Q: What does ML-r2SCAN meta-GGA give for ScPt5As (space group P4/mmm)?
A: The ε2^inter(1.5 eV) is 37.

Task: estimate the ML-r2SCAN meta-GGA result for CaPt (space group Pnma).
Answer: ε2^inter(1.5 eV) 19

Q: What does ML-r2SCAN meta-GGA give for Hf2Zr2Ag (space group I4/mmm)?
A: The ε2^inter(1.5 eV) is 30.

Q: What does ML-r2SCAN meta-GGA give for Y4Ni2TiIn (space group R-3m)?
A: The ε2^inter(1.5 eV) is 18.

Task: estimate the ML-r2SCAN meta-GGA result for Sr2NiGa4Ge2 (space group I4/mmm).
Answer: ε2^inter(1.5 eV) 24

Task: estimate the ML-r2SCAN meta-GGA result for CaZr5Al4 (space group P4/mmm).
Answer: ε2^inter(1.5 eV) 26

Task: estimate the ML-r2SCAN meta-GGA result for Y3Zr (space group P63/mmc).
Answer: ε2^inter(1.5 eV) 23

Q: What does ML-r2SCAN meta-GGA give for Mg4AgIn5 (space group P4/mmm)?
A: The ε2^inter(1.5 eV) is 29.

Q: What does ML-r2SCAN meta-GGA give for Mn4Co8InGa3 (space group Pm-3m)?
A: The ε2^inter(1.5 eV) is 16.

Task: estimate the ML-r2SCAN meta-GGA result for Zr7ScGe8Ir16 (space group P2/m).
Answer: ε2^inter(1.5 eV) 20

Q: What does ML-r2SCAN meta-GGA give for CaSn3Ge2 (space group C2/m)?
A: The ε2^inter(1.5 eV) is 35.

Q: What does ML-r²SCAN+rVV10 give for Ba6Ca3Sb3Te13 (space group Cmcm)?
A: The ε2^inter(1.5 eV) is 2.9.

Task: estimate the ML-r2SCAN meta-GGA result for V2Ru3 (space group I4/mmm).
Answer: ε2^inter(1.5 eV) 49

Task: estimate the ML-r2SCAN meta-GGA result for BaAg3Cu (space group I4mm).
Answer: ε2^inter(1.5 eV) 20

Task: estimate the ML-r2SCAN meta-GGA result for Cu3CoAl5 (space group Amm2).
Answer: ε2^inter(1.5 eV) 25

Q: What does ML-r2SCAN meta-GGA give for YIrHf (space group Ama2)?
A: The ε2^inter(1.5 eV) is 20.

Q: What does ML-r2SCAN meta-GGA give for Cu5Zn4Mn (space group P4/mmm)?
A: The ε2^inter(1.5 eV) is 6.0.

Task: estimate the ML-r2SCAN meta-GGA result for Zr4NiMoC2 (space group P-6m2).
Answer: ε2^inter(1.5 eV) 25

Q: What does ML-r2SCAN meta-GGA give for Sr5Ag3 (space group I4/mcm)?
A: The ε2^inter(1.5 eV) is 15.

Task: estimate the ML-r2SCAN meta-GGA result for Ba3ThAl8Ga8Au8 (space group P-4m2).
Answer: ε2^inter(1.5 eV) 19

Task: estimate the ML-r2SCAN meta-GGA result for ScRuGa2 (space group Pm).
Answer: ε2^inter(1.5 eV) 25

Q: What does ML-r2SCAN meta-GGA give for CaLi2Zn2Ga2 (space group R3m)?
A: The ε2^inter(1.5 eV) is 18.

Q: What does ML-r²SCAN+rVV10 give for CaAl2Sb2 (space group Pnma)?
A: The ε2^inter(1.5 eV) is 7.

Task: estimate the ML-r2SCAN meta-GGA result for NiGaAl4 (space group I41/amd).
Answer: ε2^inter(1.5 eV) 7